Machine-learning estimates, not calculations

## hexagonal Y5Ge3(10-10) on hexagonal FeSn(20-21)
estimated r2SCAN+rVV10 results
work of separation: 2.4 J/m²

## MoSi2-type TaNi2(001) on trigonal Zr5Te6(11-20)
estimated r2SCAN+rVV10 results
work of separation: 2.8 J/m²

## cubic BaF2(111) on hexagonal perovskite Ba5Nb4O15(0001)
estimated r2SCAN+rVV10 results
work of separation: 0.4 J/m²

## tetragonal Zr2Si(101) on orthorhombic SrSn(111)
estimated r2SCAN+rVV10 results
work of separation: 1.6 J/m²

## CsCl-type NdZn(111) on cubic GaSb(111)A
estimated r2SCAN+rVV10 results
remark: this method failed a lab check: work of separation
work of separation: 2.1 J/m²

## WC-type ZrTe(10-10) on cubic LaPb3(110)
estimated r2SCAN+rVV10 results
work of separation: 0.9 J/m²

## C2/m Ga2O3(100) on Fd-3m MgRh2O4(100)
estimated r2SCAN+rVV10 results
work of separation: 1.5 J/m²

## Pnma Ni3B(001) on Pnma SrY2O4(001)
estimated r2SCAN+rVV10 results
remark: this method failed a lab check: work of separation
work of separation: 1.9 J/m²

## tetragonal Pt3Ge(211) on α2-Ti3Al(10-10)
estimated r2SCAN+rVV10 results
work of separation: 5.2 J/m²

## Fm-3m GeTe(110) on Fm-3m Rb2Se(110)
estimated r2SCAN+rVV10 results
work of separation: 0.6 J/m²

## cubic Ge(110) on tetragonal PbTiO3(100)
estimated r2SCAN+rVV10 results
work of separation: 0.8 J/m²

## rhombohedral NiCl2(0001) on cubic CaF2(110)
estimated r2SCAN+rVV10 results
work of separation: 0.2 J/m²

## AlB2-type YSi2(10-10) on TiO2(100) (P42/mnm)
estimated r2SCAN+rVV10 results
remark: this method failed a lab check: work of separation
work of separation: 0.7 J/m²

## orthorhombic Ir2Si(001) on orthorhombic Sr2Ge(100)
estimated r2SCAN+rVV10 results
remark: this method failed a lab check: work of separation
work of separation: 2.1 J/m²

## fcc Rh(111) on tetragonal Ni2B(110)
estimated r2SCAN+rVV10 results
work of separation: 4.4 J/m²

## trigonal Ta2C(01-11) on cubic ScAl3(111)
estimated r2SCAN+rVV10 results
work of separation: 3 J/m²

## I4/mmm NbGa3(101) on P6422 TaSi2(10-10)
estimated r2SCAN+rVV10 results
work of separation: 3.1 J/m²

## cubic Fe(110) on L12 HfIr3(100)
estimated r2SCAN+rVV10 results
work of separation: 5.1 J/m²

## P-3m1 SnSe2(0001) on Cmc21 Si2N2O(010)
estimated r2SCAN+rVV10 results
work of separation: 0.4 J/m²

## hexagonal Pt2Si3(10-10) on cubic BaO(100)
estimated r2SCAN+rVV10 results
remark: this method failed a lab check: work of separation
work of separation: 1.5 J/m²

## cubic NbRuSb(110) on monoclinic As2Se3(010)
estimated r2SCAN+rVV10 results
work of separation: 1.3 J/m²

## rock-salt MgO(100) on cubic BaSe(100)
estimated r2SCAN+rVV10 results
work of separation: 0.4 J/m²

## Pb(001) deposited on delafossite-type PdCoO2(01−12)
estimated r2SCAN+rVV10 results
remark: this method has passed no lab check, and failed one on pairs that react
work of separation: 1.2 J/m²

## CsCl-type TbZn(111) on tetragonal Nb3B2(110)
estimated r2SCAN+rVV10 results
work of separation: 3.7 J/m²